Estimates, from a fitted model

Columns: ML-estimated Debye temperature [kelvins]; ML-estimated coefficient of thermal conductivity [W/(m K)]
orthorhombic BaTmAgS3 (space group Cmcm, No. 63) 250 1.11
V0.52Cr0.78Al0.5Ga0.2 526 8.6
Rh0.7Ru0.3 505 113
Ta0.91Hf0.09 248 32.1
V0.85Mo0.15C 865 23.8
Nd0.94Er0.06 162 9.3
Ir0.5452C0.0348Rh0.36Se2 243 3.40
PtSn2.26Mg0.74 238 21.8